Machine-learning estimates, not calculations

According to surrogate r2SCAN+rVV10, hexagonal Hf₅Si₃(0001) with a hexagonal zirconium monotelluride (112̄0) overlayer has a work of separation of 2.7 J/m^2.
According to surrogate r2SCAN+rVV10, cubic lithium fluoride (100) with a cubic tantalum carbide (100) overlayer (remark: this method failed a lab check: work of separation) has a work of separation of 0.38 J/m^2.
According to surrogate r2SCAN+rVV10, P6222 NbGe2(10-10) on R-3m PtCoO2(01-12) has a work of separation of 2.53 J/m^2.
At the surrogate r2SCAN+rVV10 level, Pnma CaSnO3(010) on I4/mcm AgAuF4(100) shows a work of separation of 1.19 J/m^2.
According to surrogate r2SCAN+rVV10, the AgMg(110)/silicon nitride (0001) (β-silicon nitride type) interface (remark: this method failed its lab check) has a work of separation of 1.72 J/m^2.
At the surrogate r2SCAN+rVV10 level, cubic lead fluoride (110) with a cubic yttrium sesquicarbide (110) overlayer (remark: this method failed a lab check: work of separation) shows a work of separation of 2.43 J/m^2.
According to surrogate r2SCAN+rVV10, Pm-3m NdCd(100) on Fm-3m NaF(100) (remark: this method failed a lab check: work of separation) has a work of separation of 0.41 J/m^2.
At the surrogate r2SCAN+rVV10 level, the tungsten(110)/scheelite-structured lead tungstate (001) interface (remark: this method failed a lab check: a work of adhesion's change between two substrates) shows a work of separation of 1.4 J/m^2.
According to surrogate r2SCAN+rVV10, cubic rubidium sulfide (110) with a cubic copper niobium sulfide (110) overlayer has a work of separation of 1.22 J/m^2.
According to surrogate r2SCAN+rVV10, orthorhombic Hf₃AlN(001) with a tetragonal molybdenum dioxide (100) overlayer has a work of separation of 3.2 J/m^2.
At the surrogate r2SCAN+rVV10 level, P-6m2 ZrTe(11-20) on Pm-3m Ba3SnO(111) shows a work of separation of 1.74 J/m^2.
According to surrogate r2SCAN+rVV10, Im-3m Nb(100) on F-43m NdPdBi(110) (remark: this method failed a lab check: work of separation) has a work of separation of 2.6 J/m^2.
According to surrogate r2SCAN+rVV10, I-4 Zr3Te(110) on P-62m TaN(10-10) has a work of separation of 4.95 J/m^2.
According to surrogate r2SCAN+rVV10, Pm-3n Nb3Au(110) on I23 Bi12GeO20(110) (remark: this method failed a lab check: work of separation) has a work of separation of 3.41 J/m^2.
At the surrogate r2SCAN+rVV10 level, rhombohedral indium monoselenide (0001) with a tetragonal yttrium phosphate (100) overlayer shows a work of separation of 0.29 J/m^2.
According to surrogate r2SCAN+rVV10, orthorhombic ZrPtGe(001) with a cubic PtIn₂(111) overlayer has a work of separation of 2.2 J/m^2.
According to surrogate r2SCAN+rVV10, cubic YNiBi(110) with a monoclinic zirconium trisulfide (001) overlayer has a work of separation of 1.05 J/m^2.
According to surrogate r2SCAN+rVV10, monoclinic Pt₆Si₅(001) with a rhombohedral PtCoO₂(011̄2) overlayer has a work of separation of 2.84 J/m^2.
At the surrogate r2SCAN+rVV10 level, Fm-3m MgO(100) on P42/mnm MnO2(100) shows a work of separation of 1.08 J/m^2.
According to surrogate r2SCAN+rVV10, the sodium(110)/hafnium oxide (1̄11) (baddeleyite type) interface (remark: this method failed a lab check: a work of adhesion's change between two substrates) has a work of separation of 0.62 J/m^2.
At the surrogate r2SCAN+rVV10 level, orthorhombic Rb₂PtS₂(001) with a tetragonal Ti₅Te₄(110) overlayer (remark: this method failed a lab check: work of separation) shows a work of separation of 0.36 J/m^2.
According to surrogate r2SCAN+rVV10, Pm-3m SrHg(100) on P-43m Cu3NbS4(100) (remark: this method failed a lab check: work of separation) has a work of separation of 1.83 J/m^2.
According to surrogate r2SCAN+rVV10, cubic molybdenum(100) with a tantalum nitride (112̄0) [P6̄2m] overlayer has a work of separation of 3.93 J/m^2.
According to surrogate r2SCAN+rVV10, cubic titanium carbide (100) with a tetragonal cobalt distannide (101) overlayer has a work of separation of 1.57 J/m^2.
At the surrogate r2SCAN+rVV10 level, I4/mmm Ca4As2O(001) on P42/nmc ZrO2(001) shows a work of separation of 0.95 J/m^2.
At the surrogate r2SCAN+rVV10 level, P-6m2 MoP(0001) on Pm-3m ScAl3(111) shows a work of separation of 4.2 J/m^2.
According to surrogate r2SCAN+rVV10, Pbam Pb3O4(100) on Fm-3m SrO(100) has a work of separation of 0.78 J/m^2.
At the surrogate r2SCAN+rVV10 level, cubic zinc aluminate (110) with a hexagonal Zr₅Al₃C(101̄0) overlayer (remark: this method failed a lab check: work of separation) shows a work of separation of 2.24 J/m^2.
According to surrogate r2SCAN+rVV10, cubic rhodium(110) with a hexagonal hafnium(101̄0) overlayer has a work of separation of 5.78 J/m^2.
At the surrogate r2SCAN+rVV10 level, tetragonal CuBSe₂(103) with an orthorhombic ruthenium diboride (100) overlayer (remark: this method failed a lab check: work of separation) shows a work of separation of 1.53 J/m^2.
At the surrogate r2SCAN+rVV10 level, tetragonal Ga₂AsP(100) [zincblende (110)] with a hexagonal copper scandium oxide (101̄0) overlayer shows a work of separation of 0.53 J/m^2.
At the surrogate r2SCAN+rVV10 level, rhombohedral sodium bifluoride (112̄0) with a cubic boron nitride (110) overlayer shows a work of separation of 0.74 J/m^2.